Estimated by a model fitted to DFT

| compound | symmetry | case | method | remark | result |
|---|---|---|---|---|---|
| cubic Y2O3 | Ia-3 | Zn on Y's site next to a vacancy of O | ML-hybrid DFT (HSE06) | shallow levels aren't counted | (0/+1) defect level above the top of the valence band 3.68 eV |
| 2H-MoS2 | - | Al(Mo)-Mn(i) associate | estimated hybrid DFT (HSE06) | shallow levels aren't counted | acceptor ionization energy (-1/0) 0.65 eV |
| beta-Ga2O3 | - | Al(Ga)-Be(i) associate | estimated hybrid DFT (HSE06) | shallow levels aren't counted | (0/+2) defect level above the top of the valence band 4.08 eV |
| w-AlN | - | Ag(Al)-V(Al) associate | surrogate hybrid DFT (HSE06) | shallow levels aren't counted | (-3/-2) defect level above the top of the valence band 2.95 eV |
| cubic BAs | F-43m | I(As)-Na(i) associate | estimated hybrid DFT (HSE06) | shallow levels aren't counted | (+1/+3) defect level above the top of the valence band 0.8 eV |
| rhombohedral perovskite LaAlO3 | - | Re(Al)-V(La) associate | ML-hybrid DFT (HSE06) | shallow levels aren't counted | acceptor ionization energy (-1/0) 2.79 eV |
| c-In2O3 | - | Zn(In)-V(O) associate | surrogate hybrid DFT (HSE06) | shallow levels aren't counted | (+1/+2) defect level above the top of the valence band 0.22 eV |
| θ-Al2O3 | C2/m | Ca(Al)-Na(Al) associate | ML-predicted hybrid DFT (HSE06) | shallow levels aren't counted | (0/+1) defect level above the top of the valence band 0.75 eV |
| periclase (MgO) | - | Na(Mg)-Co(i) associate | ML-hybrid DFT (HSE06) | shallow levels aren't counted | acceptor ionization energy (-1/0) 5.83 eV |
| cubic diamond (C) | - | N(i)-N(i) associate | surrogate hybrid DFT (HSE06) | shallow levels aren't counted | (+1/+2) defect level above the top of the valence band 0.01 eV |
| monoclinic HfO2 | P21/c | Cu on Hf's site next to In on Hf's site | ML-hybrid DFT (HSE06) | shallow levels aren't counted | acceptor ionization energy (-1/0) 0.92 eV |
| monoclinic ZrO2 | P21/c | Ca on Zr's site next to interstitial Cu | ML-estimated hybrid DFT (HSE06) | shallow levels aren't counted | (-3/-1) defect level above the top of the valence band 4.93 eV |